A fitted model's guesses (not calculations).

Task: estimate the ML-r2SCAN+rVV10 shifted to the HSE06 gap result for tetragonal gold gallium sulfide (AuGaS2) (space group I-42m, no. 121).
Answer: ordinary refractive index at 589 nm 2.75

Q: What does ML-r2SCAN+U shifted to the HSE06 gap give for tetragonal tantalum samarium oxide (TaSmO4) (space group I4_1md, no. 109)?
A: The ordinary refractive index at 589 nm is 2.10.

Task: estimate the ML-r2SCAN shifted to the HSE06 gap result for SrEuSi2N4 (space group I-4).
Answer: ordinary refractive index at 589 nm 2.30

Task: estimate the ML-r2SCAN shifted to the HSE06 gap result for rhombohedral lithium indium aluminum fluoride (Li2InAlF6) (space group R3, no. 146).
Answer: ordinary refractive index at 589 nm 1.65